Calculated results with some random noise added

formula	space group	system	method	remark	result
monoclinic HfO2	P21/c	N on O's site next to S on O's site	approximate HSE06	the host may rearrange around N_O–S_O(+3); a level of N_O–S_O may be missing	+3/+1 ionization level above the VBM 1.6 eV
w-AlN	-	Ga replacing an Al atom next to Sc substituting for Al	approximate HSE06	at or just beyond a band edge in HSE06	(0/-1) level measured from the valence band maximum 5.76 eV
monoclinic ZrO2	-	O monovacancy with one Sr atom in place of a host Zr atom as its nearest neighbour	approximate HSE06	-	ε(0/-1) referenced to the valence band edge 4.15 eV
HfZrO4	Pc	N substituting for O next to the Ti_Hf substitutional defect, an ordered alloy	approximate HSE06	the host may rearrange around N_O–Ti_Hf(+5)	ε(+5/+3) referenced to the valence band edge 1.14 eV
wurtzite GaN	P63mc	Li atom occupying a Ga site beside Cd at a Ga site	approximate HSE06	the host may rearrange around Cd_Ga–Li_Ga(+1); the host may rearrange around Cd_Ga–Li_Ga(0)	+1/0 level, VBM-referenced 0.09 eV